{"formula": "Cu3Au (111)/SrHfO3 (001)", "xc": "ML-r²SCAN+rVV10 with HSE06 band edges", "n-type barrier height [eV]": 2.31}
{"formula": "Ni (001)/Nb2O5 (110)", "xc": "ML-r²SCAN+rVV10 with HSE06 band edges", "n-type barrier height [eV]": 0.97}